Compound & Method & Remark & Unrelaxed work of separation [J/m²] \\
\hline
a-Al$_{2}$O$_{3}$ with a crystalline MnN metal gate & ML-r2SCAN meta-GGA & a learned potential made the glass & 1.30 \\
a-SiO$_{2}$ with an AlV metal gate & ML-r2SCAN meta-GGA & a learned potential made the glass & 0.73 \\
a-Al$_{2}$O$_{3}$ with a Ti$_{3}$Y metal gate & ML-r2SCAN meta-GGA & a learned potential made the glass & 3.92 \\
a-HfO$_{2}$ with a Si$_{3}$Cd metal gate & ML-r2SCAN meta-GGA & a learned potential made the glass & 1.61 \\
a-HfSiO$_{4}$ with an Ir$_{3}$Zr metal gate & ML-r2SCAN meta-GGA & a learned potential made the glass & 1.77 \\
a-SiO$_{2}$ with a Sr$_{3}$Sb metal gate & ML-r2SCAN meta-GGA & a learned potential made the glass & 2.74 \\
a-HfO$_{2}$ with a largely disordered BeIr metal gate, interfacial oxygen 7 nm⁻² & ML-r2SCAN meta-GGA & a learned potential made the glass & 3.61 \\
Bi3Ni on amorphous HfO2 with 7 O/nm² between them & ML-r2SCAN meta-GGA & a learned potential made the glass & 2.23 \\
a-ZrO$_{2}$ with a crystalline HfNbN$_{2}$ metal gate & ML-r2SCAN meta-GGA & a learned potential made the glass & 1.81 \\
a-ZrO$_{2}$ with a largely disordered Cu$_{3}$Ba metal gate, interfacial oxygen 4.5 nm⁻² & ML-r2SCAN meta-GGA & a learned potential made the glass & 2.64 \\
crystalline Ta3PtN4 on amorphous Al2O3 with 4.5 O/nm² between them & ML-r2SCAN meta-GGA & a learned potential made the glass & 3.67 \\
a-ZrO$_{2}$ with a crystalline Zr$_{3}$NbN$_{4}$ metal gate, interfacial oxygen 2 nm⁻² & ML-r2SCAN meta-GGA & a learned potential made the glass & 4.41 \\
a-Al$_{2}$O$_{3}$ with a Cu$_{3}$Lu metal gate, interfacial oxygen 4.5 nm⁻² & ML-r2SCAN meta-GGA & a learned potential made the glass & 3.31 \\
a-Al$_{2}$O$_{3}$ with a CoTc metal gate & ML-r2SCAN meta-GGA & a learned potential made the glass & 1.93 \\
a-Al$_{2}$O$_{3}$ with a crystalline Ta$_{3}$Mo metal gate, interfacial oxygen 4.5 nm⁻² & ML-r2SCAN meta-GGA & a learned potential made the glass & 2.17 \\
a-HfO$_{2}$ with a CuTc metal gate & ML-r2SCAN meta-GGA & a learned potential made the glass & 1.59 \\
AlCa on amorphous ZrO2 & ML-r2SCAN meta-GGA & a learned potential made the glass & 2.67 \\
Ru3V on amorphous HfO2 & ML-r2SCAN meta-GGA & a learned potential made the glass & 2.36 \\
a-Al$_{2}$O$_{3}$ with a Be$_{3}$Ta metal gate & ML-r2SCAN meta-GGA & a learned potential made the glass & 2.79 \\
a-SiO$_{2}$ with a CoTi metal gate & ML-r2SCAN meta-GGA & a learned potential made the glass & 2.29 \\
Hf3Al on amorphous ZrO2 & ML-r2SCAN meta-GGA & a learned potential made the glass & 4.01 \\
crystalline PdRe on amorphous Al2O3 with 2 O/nm² between them & ML-r2SCAN meta-GGA & a learned potential made the glass & 1.78 \\
a-Al$_{2}$O$_{3}$ with an Au$_{3}$Cr metal gate & ML-r2SCAN meta-GGA & a learned potential made the glass & 0.99 \\
a-HfO$_{2}$ with a Zn$_{3}$Au metal gate, interfacial oxygen 2 nm⁻² & ML-r2SCAN meta-GGA & a learned potential made the glass & 2.18 \\